# Learned estimates of DFT results for materials that may not exist

the interface of GaAs with In0.3125Al0.4375Ga0.25As0.3125P0.6875, (001) orientation, at the in-plane lattice constant of Al0.1875Ga0.8125P was studied in ML-HSE06 + SOC (remark: this method failed a lab check), where its Ec(second layer) - Ec(first layer) equals -0.26 eV.
A substitutional Fe impurity at the Cu site in Cu3PSe4 (copper selenophosphate) [#121] was studied in ML-DD-RSH-CAM (remark: further charges may be stable), where its charge-state transition level (0/+) referenced to the VBM equals 1.27 eV.
The (201) face of CaRh2Ga4 [#62] was studied in ML-r²SCAN, where its E_vac − EF equals 3.81 eV.
Within ML-r2SCAN+rVV10 with HSE06 band edges, single-layer Bi2Se3 in contact with Co (0001) (remark: this method failed a lab check) is found to have an n-type barrier height of -0.80 eV.
Within ML-r²SCAN, Zn12CuAg7Sb2 [#227] is found to have a G of 26.7 GPa.
Ga20H20CuN10O8 [#2] was studied in ML-HSE06, where its estimated Eg equals 2.64 eV.
Pt2S3 [R-3m] was studied in ML-r²SCAN, where its G equals 29.7 GPa.
Within ML-PBEsol, Y3Fe3CuNi6Au6 [#31] is found to have a bulk elastic modulus of 147 GPa.
the interface of GaAsSb (Sb content 50%) with AlPSb (Sb content 68.75%), (001) orientation, at the in-plane lattice constant of GaSb was studied in ML-HSE06 + SOC (remark: this method failed a lab check), where its Ev(first layer) - Ev(second layer) equals 0.42 eV.
BaSrTi2O6 (110) [perovskite (100)] on top of LuVO4 (110) was studied in ML-r2SCAN+rVV10 with HSE06 band edges, where its Ev(film) - Ev(substrate) equals 1.27 eV.
Within ML-r²SCAN, the (0001) surface of PdGeTeO6 [P312] (from the bulk band edges) is found to have an ionization energy of 6.21 eV.
BaPd9B3 [#63] was studied in ML-r²SCAN, where its ΔEf equals -0.38 eV/atom.
the Ta3Sb/amorphous SiO2 interface was studied in ML-r²SCAN (remark: a learned potential made the glass; this method failed a lab check), where its WF_eff equals 4.41 eV.
Al (111)/TiS3 (10-1) was studied in ML-r2SCAN+rVV10 (remark: this method failed a lab check), where its ideal work of separation equals 1.15 J/m2.
Within ML-r²SCAN, FeTaOs4Al2 [#123] is found to have a G of 149 GPa.
Nb2ON2 [#10] was studied in ML-r²SCAN, where its ΔEf equals -1.67 eV/atom.
Cu2TiO4 [C2/m] was studied in ML-r2SCAN+U, where its ΔEf equals -1.79 eV/atom.
amorphous La68Se32 oxide was studied in ML-r²SCAN (remark: a learned potential made the glass), where its E_form equals -2.87 eV/atom.
IrSi in contact with diamond (001) was studied in ML-r²SCAN, where its γ_int equals 3.97 J/m2.
The (01-18) face of Sc2In2N3 [#166] was studied in ML-r²SCAN, where its E_vac − EF equals 3.51 eV.
Within ML-r2SCAN+rVV10, BaIn4Te7 [#31] is found to have a G of 9.0 GPa.
amorphous Si40Zn22Se38 was studied in ML-r2SCAN+rVV10 (remark: a learned potential made the glass), where its E_form equals -0.28 eV/atom.
Within ML-r2SCAN+rVV10, CoAl (110) on top of Si-terminated A15-structured V3Si (111) (remark: this method failed a lab check) is found to have an ideal work of separation of 3.67 J/m2.
the interface of InGaAs (In content 50%) with MgSeTe (Te content 31.25%), (001) orientation, at the in-plane lattice constant of InP was studied in ML-HSE06 + SOC (remark: this method failed a lab check), where its Ec(second layer) - Ec(first layer) equals 1.10 eV.
Within ML-r²SCAN, TlIO4 (thallium metaperiodate) [#62] is found to have a G of 7.2 GPa.
Within ML-r2SCAN+D3, glassy As0.28Te0.45Se0.27 (remark: a learned potential made the glass) is found to have an E_form of 0.07 eV/atom.
Within ML-HSE06 + SOC, the interface of In0.5625Ga0.4375As0.25P0.75 with In0.125Al0.375Ga0.5As, (110) orientation, at the in-plane lattice constant of InP (remark: this method failed a lab check) is found to have an Ev(first layer) - Ev(second layer) of -0.14 eV.
One mercury and one magnesium atom with their lattice sites swapped in Cs2Mg2Zn3Hg4Te10 [#121] (charge: 0) was studied in ML-r2SCAN+rVV10, where its total energy change on exchanging the positions of two nearby atoms equals -0.06 eV.
HgBaSe [#160] was studied in ML-r2SCAN+rVV10, where its effective mass of electrons equals 0.44 m_0.
Cu2Au2Bi [P4/mbm] was studied in ML-r²SCAN, where its unscreened plasma frequency equals 6.09 eV.
CaNb2O6 (calcium metaniobate) [#136] was studied in ML-HSE06, where its static εr equals 75.
Sn2Y3S4 [P-6m2] was studied in ML-r²SCAN, where its bulk elastic modulus equals 58 GPa.